Calculated results with some random noise added

| formula | space group | case | functional | remark | result |
|---|---|---|---|---|---|
| 3C-SiC | - | C-on-Si substitution next to a vacant Si site | approximate HSE06 | C_Si–v_Si can rearrange into a lower defect; v_Si can rearrange into a lower defect | neutral-state association energy 0.26 eV |
| GaSb | - | F_i with charge -1, zinc-blende | approximate r2SCAN | - | activation energy for migration (in all three dimensions) 0.32 eV |
| wurtzite AlN | P63mc | Al vacancy beside Be substituting for Al | approximate HSE06 | Be_Al–v_Al(-4) may not be converged; Be_Al–v_Al can rearrange into a lower defect; v_Al can rearrange into a lower defect | fixed-charge binding energy (q = -4) -1.27 eV |
| cubic BN | - | C on N's site next to a vacancy of N | approximate HSE06 | C_N–v_N can rearrange into a lower defect | transition level above valence band (+1/0) 1.27 eV |
| hexagonal La2O3 | - | complex of a N_O substitution and Sr at a La site | approximate HSE06 | the host may rearrange around N_O–Sr_La(+2); the host may rearrange around N_O–Sr_La(+1) | depth of the +2/+1 level below the CBM 3.48 eV |
| β-Si3N4 | - | vacancy of Si next to interstitial H | approximate HSE06 | the host may rearrange around v_Si–H_i(+1); the host may rearrange around v_Si–H_i(0) | transition level above valence band (+1/0) 0.68 eV |
| rutile GeO2 | - | interstitial N carrying total charge +1 | approximate r2SCAN | - | migration barrier (in all three dimensions) 1.03 eV |
| β-Ga2O3 | - | nearest-neighbour configuration of Ge substituting for Ga and the Ge-on-Ga substitution | approximate HSE06 | - | binding energy with the Fermi level at mid-gap -0.17 eV |
| monoclinic HfO2 | - | Si at a site normally held by Hf directly beside one La atom in place of a host Hf atom | approximate HSE06 | the host may rearrange around La_Hf–Si_Hf(+2) | transition level above valence band (+2/0) 0.8 eV |
| silicon | - | nearest-neighbor pair of a Cl interstitial and S at a Si site | approximate HSE06 | - | E_B (neutral) 1.95 eV |
| wurtzite GaN | - | Mg occupying one Ga site paired with the Mg_Ga substitutional defect at nearest-neighbour distance | approximate HSE06 | - | Fermi-level-dependent binding energy at mid-gap -0.67 eV |
| α-Al2O3 | - | C on the Al sublattice next to Zr at a site normally held by Al | approximate HSE06 | C_Al–Zr_Al(0) has rearranged away from the named sites | position of the +2/0 level above the VBM 3.93 eV |